Machine-learning estimates, not calculations

compound; functional; remark; work of separation [J/m²]
NdS (100) (Fm3̄m)/SrSe (100) (Fm3̄m) interface; ML-predicted r2SCAN+rVV10; this method failed a lab check: work of separation; 0.48
LiF (100) (Fm3̄m)/DyCl₃ (010) (Cmcm) interface; ML-predicted r2SCAN+rVV10; -; 0.21
Sr₃Sn₂O₇ (100) (Cmcm)/CsPbBr₃ (110) (Pm3̄m) interface; ML-predicted r2SCAN+rVV10; -; 0.38
CoGa (110) (Pm3̄m)/Sb₂Se₃ (101) (Pnma) interface; ML-predicted r2SCAN+rVV10; this method failed a lab check: work of separation; 0.64